Estimated by a model fitted to DFT

quartz-type GeO2, substitutional sodium on the germanium sublattice next to a hydrogen interstitial by surrogate HSE06 => energy released by the reaction Na_Ge(-3) + H_i(+1) → Na_Ge–H_i(-2) 3.3 eV
4H-SiC [P63mc], complex of the Ga_Si substitutional defect and H on the C sublattice at nearest-neighbour separation by ML-HSE06 => pair binding energy for a Fermi level at the conduction band's bottom -0.59 eV
TiSi2 [Fddd], Mg_Si–V_Si pair, C54 by ML-predicted r2SCAN => migration energy 1.17 eV
wurtzite AlN, Mg on Al's site next to interstitial N by ML-predicted HSE06 => binding energy of the pair in charge state +1 1.46 eV